{"compound": "trigonal MoAlGe", "space_group": "P3_212", "method": "ML-DFT-r2SCAN", "interband ε2 (1 eV)": 10}
{"compound": "rhombohedral Zn7SnP7Pt40O", "space_group": "R-3", "method": "ML-DFT-r2SCAN", "interband ε2 (1 eV)": 43}
{"compound": "trigonal Zr2Ni6Ga", "space_group": "P-3m1", "method": "ML-DFT-r2SCAN", "interband ε2 (1 eV)": 42}
{"compound": "monoclinic Mg4VSn", "space_group": "C2/c", "method": "ML-DFT-r2SCAN", "interband ε2 (1 eV)": 35}
{"compound": "SrLa4Cu8P8Au3", "space_group": "P21/c", "method": "ML-DFT-r2SCAN", "interband ε2 (1 eV)": 12}
{"compound": "SrRuSe3", "space_group": "I4mm", "method": "ML-DFT-r2SCAN", "interband ε2 (1 eV)": 9}
{"compound": "LiYB4", "space_group": "Cmmm", "method": "ML-DFT-r2SCAN", "interband ε2 (1 eV)": 12}
{"compound": "orthorhombic SrCu5O4", "space_group": "Immm", "method": "ML-DFT-r2SCAN", "interband ε2 (1 eV)": 3.1}
{"compound": "trigonal Ba6La2Mg9Al3Rh4", "space_group": "P-3m1", "method": "ML-DFT-r2SCAN", "interband ε2 (1 eV)": 29}
{"compound": "LaAgMn4", "space_group": "Cmcm", "method": "ML-DFT-r2SCAN", "interband ε2 (1 eV)": 39}
{"compound": "LaRuOsSi2", "space_group": "C2/m", "method": "ML-DFT-r2SCAN", "interband ε2 (1 eV)": 20}
{"compound": "BaCu3Sb2", "space_group": "C2/m", "method": "ML-r2SCAN+rVV10", "interband ε2 (1 eV)": 13}
{"compound": "monoclinic PtAuSb4", "space_group": "C2/m", "method": "ML-r2SCAN+rVV10", "interband ε2 (1 eV)": 43}
{"compound": "Cr2FeSi", "space_group": "Immm", "method": "ML-DFT-r2SCAN", "interband ε2 (1 eV)": 27}
{"compound": "tetragonal SrRhNi6", "space_group": "P4/mmm", "method": "ML-DFT-r2SCAN", "interband ε2 (1 eV)": 44}
{"compound": "tetragonal La7Ga7Cu8P7Ir7Rh3", "space_group": "P4/nmm", "method": "ML-DFT-r2SCAN", "interband ε2 (1 eV)": 27}
{"compound": "orthorhombic Y6ZnFe2Pt6", "space_group": "Immm", "method": "ML-DFT-r2SCAN", "interband ε2 (1 eV)": 38}
{"compound": "MgFe5Ga", "space_group": "P4/mmm", "method": "ML-DFT-r2SCAN", "interband ε2 (1 eV)": 39}
{"compound": "Sr3Ga2Ge4", "space_group": "C2/m", "method": "ML-DFT-r2SCAN", "interband ε2 (1 eV)": 14}
{"compound": "Ca2LaRh", "space_group": "Cmcm", "method": "ML-DFT-r2SCAN", "interband ε2 (1 eV)": 32}
{"compound": "rhombohedral YZn2CuAl4", "space_group": "R-3m", "method": "ML-DFT-r2SCAN", "interband ε2 (1 eV)": 35}
{"compound": "rhombohedral Y8GeCa3Te3", "space_group": "R-3m", "method": "ML-r2SCAN+rVV10", "interband ε2 (1 eV)": 21}
{"compound": "hexagonal HfFeZn", "space_group": "P-6m2", "method": "ML-DFT-r2SCAN", "interband ε2 (1 eV)": 36}
{"compound": "orthorhombic Ta12PtZn3", "space_group": "Imm2", "method": "ML-DFT-r2SCAN", "interband ε2 (1 eV)": 47}